Within ML-r2SCAN meta-GGA, Mn2BiTe in P-6m2 is found to have a modulus of elasticity in shear of 22.5 GPa.